trigonal Mn10Zn2In3Pd5 (space group P31m)
functional: ML-r2SCAN
ΔH_f: -0.27 eV atom⁻¹

triclinic Ni3Si4O10(O2)2 (space group P-1)
functional: ML-r2SCAN+U and HSE06
static dielectric constant ε_0: 6.13

(01-18)-oriented rhombohedral germylrubidium surface (space group R3m)
functional: ML-r2SCAN+rVV10
surface formation energy: 0.21 J/m²

YF3(001) covered by Bi(0001)
functional: ML-r2SCAN+rVV10 with HSE06 band edges
n-type SBH: 4.44 eV